* 1L TiS₃/Ru(0001): ML-r2SCAN+rVV10 with HSE06 band edges (remark: this method failed a lab check) barrier height ΦBn 0.09 eV
* Be₂Tl₃As₃O₁₁ (P2₁2₁2₁, orthorhombic), (001) slab, from the bulk band edges: ML-hybrid DFT (HSE06) IP 7.00 eV
* amorphous Si82Ta18 oxide: an ML model of a learned potential density 3.07 g/cc
* interface of GeSn (3.125% Sn) with Ge on InP(001): ML-HSE06 + SOC (remark: this method failed a lab check) VBO (Ge₀.₉₆₈₇₅Sn₀.₀₃₁₂₅ relative to Ge) 0.01 eV
* Mo₅₉B₂₅Co₁₆ glass: ML-DFT (r2SCAN) (remark: a learned potential made the glass) density 9.13 g/cc
* interface of Ba₀.₅Pb₀.₅Hf₀.₂₅Ti₀.₇₅O₃ with KTaO₃ on AgSbO₃(001): an ML model of a dielectric-dependent hybrid + SOC (remark: this method failed a lab check) VBO (Ba₀.₅Pb₀.₅Hf₀.₂₅Ti₀.₇₅O₃ relative to KTaO₃) 1.06 eV
* interface of GaSb with In₀.₇₅Al₀.₀₆₂₅Ga₀.₁₈₇₅As₀.₈₁₂₅Sb₀.₁₈₇₅ on GaP₀.₁₂₅Sb₀.₈₇₅(001): ML-HSE06 + SOC (remark: this method failed a lab check) CBO (In₀.₇₅Al₀.₀₆₂₅Ga₀.₁₈₇₅As₀.₈₁₂₅Sb₀.₁₈₇₅ relative to GaSb) -0.83 eV
* TmCuOTe (P4/nmm, tetragonal): ML-hybrid DFT (HSE06) high-frequency dielectric constant 7.37